Calculated results with some random noise added

compound	symmetry	system	functional	remark	binding energy (positive if they attract) (Al_Hf(-1) + Ca_Hf(0) → Al_Hf–Ca_Hf(-1)) [eV]
monoclinic HfO2	P21/c	substitutional Al on the Hf site directly beside Ca occupying one Hf site	approximate HSE06	the host may rearrange around Al_Hf–Ca_Hf(-1); the host may rearrange around Ca_Hf(0)	1.54